These calculated values have been blurred a little, so none is exact

Al2O3 [C2/m], migration of interstitial Sn, θ-phase, charge +4 by approximate HSE06 (remark: r2SCAN's barrier changed by +0.51 eV from the smaller supercell to the larger, so it may not be converged in the cell's size; In r2SCAN a form with the displaced host atom further from the guest, or the host further rearranged, lies up to 0.4 eV below the lowest compact form; The r2SCAN search in 100 sites also met a path whose top is at only about 1.6 eV) -> energy barrier for diffusion (excluding formation) (along [0 0 1]) 2.39 eV
BN [F-43m], Sb_int^+3, zinc-blende by approximate HSE06 (remark: r2SCAN's barrier changed by -0.38 eV from the smaller supercell to the larger, so it may not be converged in the cell's size) -> kinetic barrier to long-range diffusion (in all three dimensions) 6.34 eV
C [Fd-3m], migration of interstitial germanium, diamond-cubic, charge 0, unpaired electrons: 2 by approximate HSE06 (remark: If the spin changes on the way, to 0 unpaired electrons, the barrier in r2SCAN could be as low as 7.22 eV, or lower if opposite spins part; If the spin changes on the way, to 0 unpaired electrons, the barrier in HSE06 could be as low as 7.20 eV, or lower if opposite spins part) -> rate-limiting migration barrier (in all three dimensions) 8.35 eV
monoclinic HfO2, Mn atom at an interstitial site with charge +3, unpaired electrons: 4 by approximate r2SCAN -> energy barrier for diffusion (excluding formation) (within the (1 0 0) plane) 3.51 eV
Ru [P63/mmc], substitutional Mn on the Ru sublattice diffusing with a Ru vacancy, hcp by approximate r2SCAN -> hopping barrier for long-range diffusion (in all three dimensions) 2.08 eV
GeO2, C_int with charge 0, α-quartz by approximate r2SCAN -> activation energy for migration (along [0 0 1]) 2.59 eV
TiO2, S_O + V_O complex [+2], anatase by approximate HSE06 -> kinetic barrier to long-range diffusion (in all three dimensions) 1.85 eV
CdTe [F-43m], 0 state of mobile interstitial Pd, zinc-blende by approximate HSE06 -> diffusion barrier (in all three dimensions) 0.19 eV
ZnS [F-43m], interstitially diffusing Cu with charge +1, zinc-blende by approximate HSE06 -> hopping barrier for long-range diffusion (in all three dimensions) 0.75 eV
rutile SnO2, interstitial vanadium diffusion, triply positive, unpaired electrons: 2 by approximate r²SCAN -> migration barrier Em in the [0 0 1] direction 1.52 eV
silicon, Ca_int in charge state +2 by approximate r2SCAN -> rate-limiting migration barrier (in all three dimensions) 1.61 eV
LaAlO3 [R-3c], interstitial Cl atom in charge state +1, rhombohedral by approximate r2SCAN -> rate-limiting migration barrier (in all three dimensions) 1.82 eV
AlAs [F-43m], Ag_i in charge state +1, zinc-blende by approximate HSE06 -> kinetic barrier to long-range diffusion (in all three dimensions) 0.45 eV
4H-SiC, Br interstitial in charge state -1 by approximate r2SCAN -> kinetic barrier to long-range diffusion (within the (0 0 1) plane) 0.99 eV
wurtzite GaN, In on the Ga site paired with a Ga vacancy in the -3 charge state by approximate HSE06 -> migration barrier (within the (0 0 1) plane) 1.94 eV
Y3Al5O12, interstitially diffusing P in the -1 charge state, garnet by approximate HSE06 (remark: In r2SCAN a form with the displaced host atom further from the guest, or the host further rearranged, lies up to 0.3 eV below the lowest compact form) -> long-range migration barrier (in all three dimensions) 0.53 eV
InP [F-43m], migration of interstitial Ti, zinc-blende, charge +2, unpaired electrons: 2 by approximate r2SCAN -> migration barrier (in all three dimensions) 1.31 eV
hexagonal La2O3, vacancy-mediated Zr_La (V_La partner) [-2] by approximate HSE06 -> migration energy (within the (0 0 1) plane) 1.79 eV
GaAs, interstitial Mn atom [+1], zinc-blende, unpaired electrons: 4 by approximate r2SCAN -> diffusion barrier (in all three dimensions) 0.04 eV
bixbyite In2O3, interstitial S with charge +2 by approximate r2SCAN -> activation energy for migration (in all three dimensions) 1.75 eV
BeO, interstitial W atom in charge state +2, wurtzite, unpaired electrons: 2 by approximate r2SCAN -> migration barrier (within the (0 0 1) plane) 1.33 eV
ZnTe, interstitial Sn in charge state 0, zinc-blende by approximate r2SCAN -> kinetic barrier to long-range diffusion (in all three dimensions) 0.06 eV